Predictions of a model fitted to DFT for possibly hypothetical materials:

When Y₂Mg₂Ge₃ in Im-3m, no. 229 is calculated with ML-r²SCAN, the plasma frequency is 2.57 eV.
We ran ML-r2SCAN+rVV10 on bilayer TaSe4Br (remark: this method failed a lab check) and found that its work of separation is 0.275 J/m².